Surrogate-model predictions

{"compound": "P6322 Ni3N(10-11) on R3m NiS(10-11)", "method": "surrogate r2SCAN+rVV10", "work of separation [J/m²]": 3.08}